Surrogate-model predictions

monoclinic HfO2 (P21/c), Be on Hf's site next to Ta on Hf's site by ML-estimated HSE06 (remark: shallow levels aren't counted) -> ε(-/2-) − E_v 5.06 eV